Estimated by a model fitted to DFT

Crystal  Case  Theory  Remark  ε(+1/+2) − Ev [eV]
cuprite cuprous oxide  (Ta_Cu–As_Cu) defect complex  ML-DFT-HSE06  shallow levels aren't counted  1.22